Calculated results with some random noise added

O on C's site next to P on C's site in diamond was studied in approximate HSE06, where its complex binding energy with E_F at the valence band's top equals -0.56 eV.
Within approximate HSE06, the Sr_Hf substitutional defect adjacent to one F atom in an interstitial position in monoclinic HfO2 (remark: Sr_Hf–F_i(0) can rearrange into a lower defect; the host may rearrange around Sr_Hf–F_i(0); Sr_Hf–F_i can rearrange into a lower defect; the host may rearrange around Sr_Hf(0); the host may rearrange around F_i(0); F_i can rearrange into a lower defect) is found to have a binding energy (attraction positive) for Sr_Hf(0) + F_i(0) → Sr_Hf–F_i(0) of 1.55 eV.
The nearest-neighbour pair of an empty O lattice site and Hf substituting for Si in α-quartz SiO2 (space group P3221) was studied in approximate HSE06, where its binding energy (positive if they attract) (Hf_Si(0) + v_O(0) → Hf_Si–v_O(0)) equals -0.19 eV.
Bi on Si's site next to interstitial Si in silicon was studied in approximate HSE06, where its binding energy (positive if they attract) (between neutral defects) equals 0.96 eV.
Within approximate HSE06, a nearest-neighbor pair of a Ge_La substitution and a Ge_La substitution in hexagonal La2O3 (space group P-3m1) is found to have a pair binding energy at total charge +2 of -0.26 eV.
P on the Ge sublattice and substitutional N on the O site side by side in alpha-quartz GeO2 (space group P3121) was studied in approximate HSE06, where its complex binding energy for total charge +1 equals -0.79 eV.
Within approximate HSE06, a complex of Be in place of one Si atom and a F atom at an interstitial site in 4H-SiC (remark: Be_Si–F_i can rearrange into a lower defect) is found to have a complex binding energy with E_F at mid-gap of 1.32 eV.
Within approximate HSE06, the Ga monovacancy paired with substitutional S on the As site at nearest-neighbour distance in ZB GaAs (remark: v_Ga can rearrange into a lower defect) is found to have a binding energy (positive if they attract) (S_As(+1) + v_Ga(-2) → S_As–v_Ga(-1)) of 0.75 eV.
The nearest-neighbour pair of substitutional P on the S site and P at a site normally held by S in 2H-MoS2 (space group P63/mmc) was studied in approximate HSE06 (remark: P_S–P_S(0) has its parts in two layers), where its fixed-charge binding energy (q = 0) equals 0.7 eV.
Within approximate HSE06, Fe on the Ga sublattice adjacent to Ge substituting for Ga in monoclinic Ga2O3 is found to have a neutral-state association energy of 1.03 eV.
A vacant O site next to N at a site normally held by O in InGaZnO4 (space group P2/m) (an ordered alloy) was studied in approximate HSE06, where its binding energy for all-neutral constituents equals 0.67 eV.
Within approximate HSE06, Cl on O's site next to interstitial H in α-Al2O3 is found to have a binding energy with pair and constituents neutral of 4.08 eV.